Predictions of a model fitted to DFT for possibly hypothetical materials (not simulated directly)

ML-r2SCAN with hybrid band edges run on a-ZnZrO3 deposited on GaN (remark: a learned potential made the glass; this method failed a lab check) finished: Ec(ZnZrO3) - Ec(GaN) = 0.98 eV
ML-r2SCAN with hybrid band edges run on a-Hf0.7Sr0.3O1.7 deposited on InAs (remark: a learned potential made the glass; this method failed a lab check) finished: Ec(Hf0.7Sr0.3O1.7) - Ec(InAs) = 3.46 eV
ML-r2SCAN with hybrid band edges run on a-Lu0.8Hf0.2O1.6 deposited on Ge (remark: a learned potential made the glass; this method failed a lab check) finished: Ec(Lu0.8Hf0.2O1.6) - Ec(Ge) = 2.74 eV
ML-r2SCAN with hybrid band edges run on a-Al0.8Si0.2O0.36N0.83 deposited on 4H-SiC (remark: a learned potential made the glass; this method failed a lab check) finished: Ec(Al0.8Si0.2O0.36N0.83) - Ec(4H-SiC) = 0.70 eV
ML-r2SCAN with hybrid band edges run on amorphous Ta0.7Al0.3O2.2 on InGaP2 (remark: a learned potential made the glass; this method failed a lab check) finished: Ec(Ta0.7Al0.3O2.2) - Ec(InGaP2) = 1.48 eV
ML-r2SCAN with hybrid band edges run on a-Lu0.6Tb0.4O1.5 deposited on 4H-SiC (remark: a learned potential made the glass; this method failed a lab check; 4f levels left out) finished: Ec(Lu0.6Tb0.4O1.5) - Ec(4H-SiC) = -0.11 eV
ML-r2SCAN with hybrid band edges run on a-B0.8Er0.2O1.5 deposited on SiGe3 (remark: a learned potential made the glass; this method failed a lab check; 4f levels left out) finished: Ec(B0.8Er0.2O1.5) - Ec(SiGe3) = 3.76 eV
ML-r2SCAN with hybrid band edges run on a-Ti0.9Si0.1O2 deposited on GaN (remark: a learned potential made the glass; this method failed a lab check) finished: Ec(Ti0.9Si0.1O2) - Ec(GaN) = 0.78 eV
ML-r2SCAN with hybrid band edges run on a-Lu0.6Zr0.4O1.7 deposited on Si3Ge (remark: a learned potential made the glass; this method failed a lab check) finished: Ec(Lu0.6Zr0.4O1.7) - Ec(Si3Ge) = 1.93 eV
ML-r2SCAN with hybrid band edges run on a-SiO1.71P0.19 deposited on Si (remark: a learned potential made the glass; this method failed a lab check) finished: Ec(Si1O1.71P0.19) - Ec(Si) = 3.23 eV
ML-r2SCAN with hybrid band edges run on a-Si0.8Ga0.2O1.9 deposited on Ge7Sn (remark: a learned potential made the glass; this method failed a lab check) finished: Ec(Si0.8Ga0.2O1.9) - Ec(Ge7Sn) = 3.71 eV
ML-r2SCAN with hybrid band edges run on a-AlNbO4 deposited on monolayer MoSe2 (remark: a learned potential made the glass; this method failed a lab check) finished: Ec(AlNbO4) - Ec(MoSe2) = 0.51 eV
ML-r2SCAN with hybrid band edges run on amorphous Hf0.8Y0.2O1.9 on monolayer WSe2 (remark: a learned potential made the glass; this method failed a lab check) finished: Ec(Hf0.8Y0.2O1.9) - Ec(WSe2) = 1.81 eV
ML-r2SCAN with hybrid band edges run on a-Sc2O3 deposited on GaP (remark: a learned potential made the glass; this method failed a lab check) finished: Ec(Sc2O3) - Ec(GaP) = 1.32 eV
ML-r2SCAN with hybrid band edges run on a-Si0.9Ho0.1O1.95 deposited on monolayer WSe2 (remark: a learned potential made the glass; this method failed a lab check; 4f levels left out) finished: Ec(Si0.9Ho0.1O1.95) - Ec(WSe2) = 2.10 eV
ML-r2SCAN with hybrid band edges run on amorphous B0.8Al0.2O1.5 on monolayer MoTe2 (remark: a learned potential made the glass; this method failed a lab check) finished: Ec(B0.8Al0.2O1.5) - Ec(MoTe2) = 2.70 eV
ML-r2SCAN with hybrid band edges run on a-Sm0.8Y0.2O1.5 deposited on GaN (remark: a learned potential made the glass; this method failed a lab check; 4f levels left out) finished: Ec(Sm0.8Y0.2O1.5) - Ec(GaN) = 1.22 eV
ML-r2SCAN with hybrid band edges run on a-Al0.9Ga0.1O1.5 deposited on InAlAs2 (remark: a learned potential made the glass; this method failed a lab check) finished: Ec(Al0.9Ga0.1O1.5) - Ec(InAlAs2) = 1.52 eV
ML-r2SCAN with hybrid band edges run on a-La0.6Si0.4O1.7 deposited on GaN (remark: a learned potential made the glass; this method failed a lab check) finished: Ec(La0.6Si0.4O1.7) - Ec(GaN) = 2.56 eV
ML-r2SCAN with hybrid band edges run on a-Pr0.9Y0.1O1.5 deposited on monolayer MoS2 (remark: a learned potential made the glass; this method failed a lab check; 4f levels left out) finished: Ec(Pr0.9Y0.1O1.5) - Ec(MoS2) = 3.53 eV
ML-r2SCAN with hybrid band edges run on amorphous Ta0.7Sn0.3O2.35 on GaN (remark: a learned potential made the glass; this method failed a lab check) finished: Ec(Ta0.7Sn0.3O2.35) - Ec(GaN) = 0.86 eV
ML-r2SCAN with hybrid band edges run on a-Ba0.9Lu0.1O0.43P1.01 deposited on GaN (remark: a learned potential made the glass; this method failed a lab check) finished: Ec(Ba0.9Lu0.1O0.43P1.01) - Ec(GaN) = 0.77 eV
ML-r2SCAN with hybrid band edges run on a-Zr0.6Al0.4O1.8 deposited on monolayer MoSe2 (remark: a learned potential made the glass; this method failed a lab check) finished: Ec(Zr0.6Al0.4O1.8) - Ec(MoSe2) = 1.63 eV
ML-r2SCAN with hybrid band edges run on a-DyO1.09N0.27 deposited on 4H-SiC (remark: a learned potential made the glass; this method failed a lab check; 4f levels left out) finished: Ec(Dy1O1.09N0.27) - Ec(4H-SiC) = -0.30 eV